| formula | symmetry | theory | result |
|---|---|---|---|
| Sc2OFe | P4/mmm | ML-r²SCAN | plasma frequency 3.4 eV |
| H6C14SBr2O3 | Imm2 | ML-r2SCAN+rVV10 | estimated band gap 2.3 eV |
| SrCaIrO6 | P312 | ML-r²SCAN | formation energy -1.8 eV per atom |
| Ti15Si6Tc8N16 | P-4m2 | ML-r²SCAN | shear modulus 165 GPa |